Surrogate-model predictions

Formula, Case, Method, Charge-neutral pair binding energy [eV]
zinc-blende GaAs, manganese in place of one gallium atom beside a fluorine atom occupying an arsenic site, ML-estimated HSE06, 1.46